Machine-learning estimates for possibly hypothetical materials (not calculations).

Q: What does ML-r²SCAN give for Lu4O4S3 (Amm2, no. 38)?
A: The maximum piezoelectric coupling k² for the thickness mode is 0.6 %.

Task: estimate the ML-r2SCAN+rVV10 result for CH4RbN3 (Pnma).
Answer: widest phononic band gap 1357 cm-1